Surrogate-model predictions

Q: What does ML-predicted r2SCAN+rVV10 give for a film of sodium(110) on molybdenum disilicide-type tungsten disilicide (001) (remark: this method has passed no lab check, and failed one on pairs that react)?
A: The work of separation is 1.5 J/m².

Task: estimate the ML-predicted r2SCAN+rVV10 result for P4132 Ta3Al2C(100) on Fm-3m Rb2SnCl6(100) (remark: this method failed a lab check: work of separation).
Answer: work of separation 0.8 J/m²

Task: estimate the ML-predicted r2SCAN+rVV10 result for Ti3AlC(111) (Pm-3m) on a tantalum nitride (10-11) (P-6m2) substrate.
Answer: work of separation 4.3 J/m²

Q: What does ML-predicted r2SCAN+rVV10 give for zirconium dodecaboride (110) (Fm-3m) on a gallium oxide (01-12) (R-3c) substrate (remark: this method failed a lab check: work of separation)?
A: The work of separation is 2.6 J/m².

Q: What does ML-predicted r2SCAN+rVV10 give for zirconium carbide (100) (Fm-3m) on a barium orthoplumbate (001) (I4/mmm) substrate (remark: this method failed a lab check: work of separation)?
A: The work of separation is 1.4 J/m².

Task: estimate the ML-predicted r2SCAN+rVV10 result for Ti3O(0001) (P-31c) on a MgAl2C2(0001) (P-3m1) substrate (remark: this method failed a lab check: work of separation).
Answer: work of separation 2.6 J/m²

Task: estimate the ML-predicted r2SCAN+rVV10 result for hafnium pentatelluride (010) (Cmcm) on a Hf5Ge3(0001) (P6_3/mcm) substrate.
Answer: work of separation 1.8 J/m²

Q: What does ML-predicted r2SCAN+rVV10 give for AuSn(10-10) (P6_3/mmc) on a NbBO4(110) (I4_1/amd) substrate (remark: this method failed a lab check: work of separation)?
A: The work of separation is 0.4 J/m².

Q: What does ML-predicted r2SCAN+rVV10 give for Sb2Te(0001) (P-3m1) on a ZrIr3(111) (Pm-3m) substrate?
A: The work of separation is 2.1 J/m².

Q: What does ML-predicted r2SCAN+rVV10 give for Sc5Ge3(10-11) (P6_3/mcm) on a La2BiO2(103) (I4/mmm) substrate?
A: The work of separation is 1.6 J/m².

Task: estimate the ML-predicted r2SCAN+rVV10 result for BaO2H2(001) (P2_1/c) on an yttrium fluoride (101) (Pnma) substrate.
Answer: work of separation 0.9 J/m²

Q: What does ML-predicted r2SCAN+rVV10 give for a film of silver(111) on ilmenite-type zinc metatitanate (10−14) (remark: this method failed a lab check: a work of adhesion's change between two substrates)?
A: The work of separation is 0.8 J/m².